Estimates for ideal, clean interfaces

When a film of Co2Si(001) on YPt2(111) is calculated with surrogate r2SCAN+rVV10, the work per unit area to separate the interface into two free surfaces is 3.41 J/m^2.
When a film of Nb21S8(100) on PtSi(011) is calculated with surrogate r2SCAN+rVV10, the work per unit area to separate the interface into two free surfaces is 2.99 J/m^2.
We ran surrogate r2SCAN+rVV10 on Ba(110) on NiGe(011) (MnP structure) (remark: this method has passed no lab check, and failed one on pairs that react) and found that its reversible work per unit area to separate the interface into two free surfaces is 2.09 J/m^2.
When a film of ScB2(0001) on ScB12(111) is calculated with surrogate r2SCAN+rVV10, the work per unit area to separate the interface into two free surfaces is 7.53 J/m^2.